Estimates, from a fitted model

# ML-estimated bandgap [eV]; ML-estimated formation enthalpy per atom [eV per atom]; ML-estimated highest Raman-active frequency [wavenumbers]; ML-estimated atomic volume [Å³]; ML-estimated modulus of compression [gigapascals]
Mn₀.₃₅Cd₀.₆₅S 2.7, -0.84, 309, 24, 58
Mo₀.₉₆Nb₀.₀₄S₂ 1.8, -0.99, 468, 17.7, 54
RbNaO 3.1, -1.31, 325, 18.8, 35.5
Na₂LaP₂S₇ 3.1, -1.16, 578, 24, 27.2
SrBiTe₂F 0.53, -1.62, 234, 29, 39.3
Cr₃Se₂O₂ 1.3, -1.42, 523, 14.5, 81
Mg₀.₉₇Cd₀.₀₃Hg₂Cl₆ 4.3, -1.21, 365, 26, 17.8
Si₀.₉Ge₀.₁O₂ 7.7, -3.02, 1189, 12.8, 45.1
Cu₂SrGeTe₄ 0.79, -0.56, 225, 28, 36.6
Pr₂.₈₂Nd₀.₁₈PtO₇ 2.2, -2.87, 643, 14.2, 152
K1.25Bi7.21Yb0.04Pb3.5Se15 0.48, -0.45, 170, 29, 40.8
Ba(O₃)Br 5.2, -1.43, 743, 17.8, 36.7
Cs₂Cd₃Te₃.₆Se₀.₄ 2.4, -0.83, 179, 37, 19.5
Co3B0.95La0.05TeO9 1.9, -1.52, 1130, 10.7, 130
Tl₃InTe₃ 0.69, -0.35, 152, 33, 19.7
CdGeN₂ 2.2, -0.13, 809, 13.1, 164
InSb₀.₈₂As₀.₁₈ 0.12, -0.17, 205, 33, 49.5
Pb0.4Ca0.3Sr0.3Mo0.2Cr0.8O4 2.2, -2.12, 947, 14.5, 70
Sb₀.₂₅Bi₀.₇₅TeRh 0.21, -0.46, 212, 23, 111
Zn₄As₃ 0.9, -0.24, 257, 20, 63
Ca₂ZrSi₃.₈Ge₀.₂O₁₂ 6.8, -3.33, 1095, 12.8, 130
LiBiO₃ 2.4, -1.36, 620, 11.9, 90
CuAl0.8Ga0.2Te2 (I-42d) 1.8, -0.44, 324, 27, 53
Sn₂Os₂O₇ 0.62, -1.44, 718, 11.6, 224
Ta₄AlS₈ 0.34, -1.22, 490, 18.5, 112
Tl₂Cu₂BaS₄ 1.2, -0.73, 329, 23, 39.7
Ga₀.₉₈In₀.₀₂Sb 0.67, -0.21, 227, 29, 56
BaNdS₄Sm 2.6, -2.40, 317, 26, 61
ZnEr₂Se₄ 1.9, -1.73, 231, 26, 63
Cs₇CuBr₃Cl₆ 2.7, -1.93, 224, 38, 14.1
In₀.₉₅Ga₀.₀₅As₀.₄Sb₀.₆ 0.18, -0.19, 221, 31, 54
Tl2TeBr0.6I5.4 (P21/c) 1.5, -0.39, 169, 40, 15.6